These calculated values have been blurred a little, so none is exact

Cu2O (space group Pn-3m), Mo interstitial with charge +2, cuprite | approximate HSE06 (remark: The search reached its limit of time before it had tried every likely hop, so a lower path is likelier than usual) | kinetic barrier to long-range diffusion (in all three dimensions): 1.18 eV
bcc Nb, Co_Nb–V_Nb complex | approximate r2SCAN | long-range migration barrier (in all three dimensions): 1.77 eV
AlN (space group P63mc), +1 state of interstitial Cl atoms, wurtzite | approximate r2SCAN | hopping barrier for long-range diffusion (in all three dimensions): 1.56 eV
hcp Ru, Ru-site Ag with an adjacent Ru vacancy | approximate r2SCAN | migration energy (in all three dimensions): 2.74 eV
TaN, Co_Ta with a neighbouring V_Ta, WC-type | approximate r2SCAN | migration barrier (within the (0 0 1) plane): 3.04 eV
BN (space group P63/mmc), +2 state of W on interstitial sites, hexagonal, unpaired electrons: 2 | approximate r2SCAN | migration energy (within the (0 0 1) plane): 1.52 eV
rhombohedral YOF, +2 state of Be interstitial | approximate HSE06 | migration energy (within the (0 0 1) plane): 0.2 eV
SiGe (space group F-43m), vanadium migration by the interstitial mechanism, ordered zinc-blende, charge 0, unpaired electrons: 1 | approximate hybrid DFT (HSE06) (remark: If the spin changes on the way, to 5 unpaired electrons, the barrier in r2SCAN could be as low as 0.89 eV; If the spin changes on the way, to 5 unpaired electrons, the barrier in HSE06 could be as low as 0.68 eV; If the spin changes on the way, to 3 unpaired electrons, the barrier in r2SCAN could be as low as 1.07 eV; If the spin changes on the way, to 3 unpaired electrons, the barrier in HSE06 could be as low as 0.86 eV) | E_mig for 3D diffusion: 1.15 eV
Si (space group Fd-3m), Ge on interstitial sites in the 0 charge state, diamond-cubic | approximate r2SCAN | migration enthalpy (in all three dimensions): 0.83 eV
In2O3, He on interstitial sites with charge 0, bixbyite | approximate HSE06 | migration barrier (in all three dimensions): 0.96 eV
Si3N4 (space group P63/m), diffusing Ti interstitials [+2], β-phase, unpaired electrons: 2 | approximate r2SCAN | energy barrier for diffusion (excluding formation) (along [0 0 1]): 0.97 eV
Al2O3 (space group C2/m), interstitial In [+1], θ-phase | approximate r2SCAN | activation energy for migration (along [0 1 0]): 1.25 eV
GeO2 (space group P42/mnm), S migration by the interstitial mechanism, rutile, charge 0 | approximate r2SCAN | hopping barrier for long-range diffusion (along [0 0 1]): 0.71 eV
SnO (space group P4/nmm), W in interstitial configuration, q = +2, tetragonal, unpaired electrons: 2 | approximate HSE06 (remark: The search reached its limit of time before it had tried every likely hop, so a lower path is likelier than usual; r2SCAN's barrier changed by +0.36 eV from the smaller supercell to the larger, so it may not be converged in the cell's size; If the spin changes on the way, to 0 unpaired electrons, the barrier in r2SCAN could be as low as 2.15 eV; If the spin changes on the way, to 0 unpaired electrons, the barrier in HSE06 could be as low as 2.08 eV) | hopping barrier for long-range diffusion (within the (0 0 1) plane): 2.71 eV
SiC (space group F-43m), mobile interstitial Mo [+1], 3C, unpaired electrons: 1 | approximate r2SCAN | migration enthalpy (in all three dimensions): 1.5 eV
ZnTe (space group F-43m), Cu_i with charge +1, zinc-blende | approximate r2SCAN | migration energy (in all three dimensions): 0.08 eV
Ti (space group P63/mmc), Sn migration by the vacancy mechanism, hcp, on Ti's site, paired with a vacancy of Ti | approximate r2SCAN | long-range migration barrier (within the (0 0 1) plane): 0.5 eV
Sc2O3 (space group Ia-3), interstitial Pd atom with charge +2, bixbyite, unpaired electrons: 2 | approximate HSE06 (remark: If the spin changes on the way, to 0 unpaired electrons, the barrier in r2SCAN could be as low as 1.37 eV; If the spin changes on the way, to 0 unpaired electrons, the barrier in HSE06 could be as low as 1.28 eV) | migration barrier (in all three dimensions): 1.68 eV
MgO (space group Fm-3m), S_O + V_O complex, q = +2, rock-salt | approximate r2SCAN | diffusion barrier (in all three dimensions): 2.8 eV
AlAs, interstitial P atom in the -1 charge state, zinc-blende | approximate HSE06 | rate-limiting migration barrier (in all three dimensions): 1.37 eV
GaP (space group F-43m), diffusing Ti interstitials carrying total charge +1, zinc-blende, unpaired electrons: 3 | approximate HSE06 | long-range migration barrier (in all three dimensions): 1.81 eV